The ML-estimated thermal expansion coefficient α associated with Sn₂BiKO₆ (Pm3̄m, no. 221) is 8.2 ×10⁻⁶ K⁻¹.
Take the ML-estimated thermal expansion coefficient α of NbFe0.1Re2.9 to be 3.9 10⁻⁶/K.
ML-estimated linear expansion coefficient (Mg2P0.17Ta0.83O5H): 9.9 10⁻⁶/K